Neural-network predictions for real and hypothetical materials.

| Crystal | Space group | Case | Functional | E_vac − E_VBM [eV] |
|---|---|---|---|---|
| C7H10O5 | P2_1, #4 | (100)-oriented surface | ML-r²SCAN | 6.16 |
| Sc2S3 | P21/m | (210) surface | ML-r²SCAN+rVV10 | 6.27 |
| KAg7AsRh9S17 | P2_1, #4 | (001)-oriented surface | ML-r²SCAN+rVV10 | 4.09 |
| Ge2S3 | P21/c | (100) surface | ML-r²SCAN | 6.30 |
| Sr3In2GaSi4Sb5 | C2, #5 | (001)-oriented surface | ML-r²SCAN+rVV10 | 4.38 |
| ScOCl | Pmmn | (001) surface | ML-r²SCAN+rVV10 | 8.38 |
| indium oxide hydroxide | Pmn2_1, #31 | (110)-oriented surface | ML-r²SCAN+rVV10 | 6.30 |
| SiO2 | Cmc21 | (110) surface | ML-r²SCAN+rVV10 | 7.90 |
| Na3Bi2I6F3 | P-3m1, #164 | (0001)-oriented surface | ML-r²SCAN+rVV10 | 6.52 |
| CaLa6V2PbO16 | R-3, #148 | (01-12)-oriented surface | ML-r²SCAN+U | 4.39 |
| BeTe2 | Pa-3 | (100) surface | ML-r²SCAN | 4.89 |
| CaBiO2F | P2_1/m, #11 | (10-1)-oriented surface | ML-r²SCAN+rVV10 | 5.18 |
| Cs2TlIrF6 | P4_2/n, #86 | (130)-oriented surface | ML-r²SCAN | 4.23 |
| PbSc4O8 | C2/m, #12 | (20-1)-oriented surface | ML-r²SCAN | 7.31 |
| MnSi3Se7 | Pmm2 | (012) surface | ML-r²SCAN | 5.55 |
| TlBSe2 | R-3m, #166 | (0001)-oriented surface | ML-PBEsol | 4.59 |
| silicon(IV) sulfide | Pa-3, #205 | (100)-oriented surface | ML-r²SCAN+rVV10 | 5.98 |
| KInTe2 | I4/mcm, #140 | (110)-oriented surface | ML-r²SCAN+rVV10 | 3.58 |
| LaBiO2S | P3m1, #156 | (11-20)-oriented surface | ML-r²SCAN | 5.05 |
| Ba2ThO4 | Pbca | (001) surface | ML-r²SCAN | 3.56 |
| SrCdI4 | Cmcm, #63 | (100)-oriented surface | ML-r²SCAN | 6.74 |
| Ca2FeSbO6 | P2_1/m, #11 | (101)-oriented surface | ML-r²SCAN | 4.69 |
| InTiNbO6 | P42nm | (110) surface | ML-r²SCAN+rVV10 | 7.64 |
| SrSn2Se3 | P-3m1, #164 | (0001)-oriented surface | ML-r²SCAN+rVV10 | 4.62 |